Estimates from a network trained on simulations for possibly hypothetical materials:

[ML-HSE06 + SOC] Al0.125Ga0.875As0.625Sb0.375/In0.8125Ga0.1875As heterostructure, strained to GaSb (001) (remark: this method failed a lab check): band offset VBM(first layer) − VBM(second layer) = 0.35 eV
[ML-r2SCAN] LiH2C5O4 (space group P-1), (010) surface: ionisation energy = 6.40 eV